Cu(001) on Al-ended Ti2AlN(0001) (211 MAX structure) by ML-r2SCAN+rVV10 (remark: this method failed a lab check) -> work of separation (WoS) 3.48 J/m^2
W(110) on TiSi(001) (FeB structure) by ML-r2SCAN+rVV10 (remark: this method failed a lab check) -> work of separation (WoS) 4.32 J/m^2
Ir(111)–rock salt-type NbN(110) interface by ML-r2SCAN+rVV10 (remark: this method failed a lab check) -> work of separation (WoS) 4.25 J/m^2
CuZn(110) on Hf-ended SrHfO3(101) (orthorhombic perovskite structure) by ML-r2SCAN+rVV10 (remark: this method failed a lab check) -> work of separation (WoS) 1.16 J/m^2
TiN(001)–matlockite-type LaOBr(001) interface by ML-r2SCAN+rVV10 (remark: this method failed a lab check) -> work of separation (WoS) 0.32 J/m^2
RuAl(110) on Ta2Si(101) (CuAl2 structure) by ML-r2SCAN+rVV10 (remark: this method failed a lab check) -> work of separation (WoS) 4.48 J/m^2
Ru(0001)–Ti-terminated orthorhombic perovskite-type CaTiO₃(010) interface by ML-r2SCAN+rVV10 (remark: this method failed a lab check) -> work of separation (WoS) 1.87 J/m^2
Y(0001)–CuAl2-type Ta₂Si(112) interface by ML-r2SCAN+rVV10 (remark: this method failed a lab check) -> work of separation (WoS) 3.20 J/m^2